# Approximate values from a learned model

Ca3YB24 [Cmmm] | ML-r2SCAN | Young's modulus: 261 GPa
Ga12O17 [Cmcm] | ML-r2SCAN+rVV10 | Young's modulus: 185 GPa
La2Y3Al10Os2 [Pm-3m] | ML-r2SCAN | Young's modulus: 146 GPa
In4SiSb2Te [I-42m] | ML-r2SCAN+rVV10 | Young's modulus: 58 GPa
ScNbO3(TeO3) [P-1] | ML-r2SCAN | Young's modulus: 141 GPa
Sc2V12Si4Mo9PtRh4 [P4/nmm] | ML-r2SCAN | Young's modulus: 255 GPa
PrCo2B2C [I4/mmm] | ML-r2SCAN | Young's modulus: 211 GPa
Sr3Pt2Rh7 [R-3m] | ML-r2SCAN | Young's modulus: 145 GPa